Estimates for ideal, clean interfaces

Calculations on Ce (001)/N-terminated Ti₃AlN (111) with ML-r2SCAN+rVV10 (remark: this method has passed no lab check, and failed one on pairs that react) yield a separation work of 2.99 J/m^2.

With ML-r2SCAN+rVV10, we obtain for orthorhombic AuSn₄ (001) grown on trigonal CaMg₂As₂ (0001) (remark: this method failed a lab check: work of separation) an ideal work of separation (W_sep) of 0.78 J/m^2.